Machine-learning estimates, not calculations

surrogate r2SCAN+rVV10 run on F-43m GaAs(110) on P21/c LaTaO4(001) finished: ideal work of separation (W_sep) = 0.73 J/m2
surrogate r2SCAN+rVV10 run on Pm-3m CoGa(110) on P-3m1 ZrTe2(0001) finished: ideal work of separation (W_sep) = 0.64 J/m2
surrogate r2SCAN+rVV10 run on Fm-3m ZrB12(100) on Fd-3m LaRh2(100) finished: ideal work of separation (W_sep) = 3.8 J/m2
surrogate r2SCAN+rVV10 run on CoSi(100) [P2_13] on a ZnGa2Te4(100) [I-4] substrate (remark: this method failed a lab check: work of separation) finished: ideal work of separation (W_sep) = 0.96 J/m2
surrogate r2SCAN+rVV10 run on Cu2HgSiTe4(110) [I-42m] on a BeS(110) [F-43m] substrate finished: ideal work of separation (W_sep) = 0.36 J/m2
surrogate r2SCAN+rVV10 run on Zr2Ni(110) [I4/mcm] on a ScS(100) [Fm-3m] substrate finished: ideal work of separation (W_sep) = 1.92 J/m2
surrogate r2SCAN+rVV10 run on Ta(110) [Im-3m] on a BaSe3(100) [P-42_1m] substrate (remark: this method failed a lab check: work of separation) finished: ideal work of separation (W_sep) = 3.64 J/m2
surrogate r2SCAN+rVV10 run on Pt(111)/B-terminated ScB2(11−21) interface (remark: this method has passed no lab check, and failed one on pairs that react) finished: separation work = 4.99 J/m2